Cr2BC [#63] by ML-r2SCAN -> largest principal value of ωp 3.2 eV
Pd12Ti3Sc [#160] by ML-r2SCAN -> largest principal value of ωp 2.7 eV
TaRu2N [P1] by ML-r2SCAN -> largest principal value of ωp 3.0 eV
In2IrMg8 [#71] by ML-r2SCAN -> largest principal value of ωp 5.4 eV
Co3Sn2Si [#194] by ML-r2SCAN -> largest principal value of ωp 4.3 eV
Bi2Pt9Sb [#123] by ML-r2SCAN -> largest principal value of ωp 3.4 eV
Al3Cu8 [#2] by ML-r2SCAN -> largest principal value of ωp 7.8 eV
Si2Sb2Te [#187] by ML-r2SCAN+rVV10 -> largest principal value of ωp 3.2 eV
BaSrBiZn [Amm2] by ML-r2SCAN -> largest principal value of ωp 2.7 eV
Ga2Tl3Sr2 [#12] by ML-r2SCAN -> largest principal value of ωp 4.6 eV
Pd4Fe4Sr3 [#71] by ML-r2SCAN -> largest principal value of ωp 2.8 eV
ordered YGa0.2Al0.8 [#123] by ML-r2SCAN -> largest principal value of ωp 3.7 eV
Nb5MoGe2 [P-4m2] by ML-r2SCAN -> largest principal value of ωp 3.5 eV
Zr2La20Ge3Te15 [#194] by ML-r2SCAN+rVV10 -> largest principal value of ωp 2.3 eV
Zn3Mg9Sr [#12] by ML-r2SCAN -> largest principal value of ωp 5.5 eV
Pt9Mo3Ni12In8 [#122] by ML-r2SCAN -> largest principal value of ωp 2.4 eV
Y2NS [#166] by ML-r2SCAN -> largest principal value of ωp 5.1 eV
RhLu6Ge [#139] by ML-r2SCAN -> largest principal value of ωp 2.6 eV
V4TaSb4 [#87] by ML-r2SCAN -> largest principal value of ωp 2.3 eV
RhPdIr2Mn2 [#65] by ML-r2SCAN -> largest principal value of ωp 4.8 eV
BiSn3Pd12 [#123] by ML-r2SCAN -> largest principal value of ωp 2.7 eV
AuRh2Fe [#123] by ML-r2SCAN -> largest principal value of ωp 5.8 eV
GaAlMn4Sc3Ca3 [#123] by ML-r2SCAN -> largest principal value of ωp 2.8 eV
AgMn5Si6 [Immm] by ML-r2SCAN -> largest principal value of ωp 2.7 eV